Learned estimates of DFT results for real and hypothetical materials (not first-principles results)

[ML-r²SCAN shifted to the HSE06 gap with spin–orbit coupling] LiPbPO5 (space group C2/c): photon energy hν at the 10 per micron onset of direct absorption = 4.2 eV
[ML-r2SCAN] Cu4Sn (space group I4/m): volume = 14 Å³ per atom
[ML-r2SCAN] Cu2GaS3 (space group Imm2): resistivity scaling figure of merit ρλ for the best axis = 17 ×10⁻¹⁶ Ω m²
[ML-r2SCAN] Mn2P5O16 (space group P2/c): magnetic energy difference ΔE = E_other − EFM (lowest-energy other order) = 0 meV per magnetic atom